| compound | space group | theory | interband ε2 (1.5 eV) |
|---|---|---|---|
| hexagonal Al3 As3 Co4 La2 Sb1 | P-6m2 | ML-r²SCAN | 18.3 |
| monoclinic Sc3CuS2 (scandium copper sulfide) | C2/m | ML-r²SCAN+rVV10 | 13.5 |
| monoclinic As7 C6 Cu16 Mo15 P2 | Pm | ML-r²SCAN | 27.0 |
| Mg2CuAg2 | P-3m1 | ML-r²SCAN | 5.83 |
| hexagonal Ba1 Gd1 Si6 Ta3 W3 | P-6m2 | ML-r²SCAN | 21.6 |
| tetragonal intermetallic Y5ZnAl4 | P4/mmm | ML-r²SCAN | 36.7 |
| rhombohedral Y8AuCo3Te4 (yttrium gold cobalt telluride) | R-3m | ML-r²SCAN+rVV10 | 11.2 |
| ZrNi2GeIr2 | P4/nmm | ML-r²SCAN | 30.0 |